* Sn2Ag2Li2S3O3 (space group #36), V_Sn, in the growth that favours it most: ML-r2SCAN with HSE06 band edges (remark: further charges may be stable) formation energy with Fermi level in mid gap 2.91 eV
* actinium lanthanum phosphide AcLa2P15 (space group #44), C_P, in the growth that favours it most: ML-r2SCAN+rVV10 with HSE06 band edges (remark: further charges may be stable) formation energy with Fermi level in mid gap 1.93 eV
* Sr3As6O6N8 (space group P-3), interstitial Pd, in the growth that favours it most: ML-r2SCAN with HSE06 band edges (remark: further charges may be stable) formation energy with Fermi level in mid gap 2.66 eV
* calcium magnesium arsenide Ca2MgAs2 (space group #36), P_As, in the growth that favours it most: ML-r2SCAN+rVV10 with HSE06 band edges (remark: further charges may be stable) formation energy with Fermi level in mid gap 0.17 eV